{"formula": "amorphous Hf0.55Bi0.45O0.71N0.71", "xc": "ML-r2SCAN", "remark": "a learned potential made the glass", "static dielectric constant": 27.5}
{"formula": "cubic GaTi2", "sg": "No. 227", "xc": "ML-r2SCAN", "formation energy [eV per atom]": -0.36}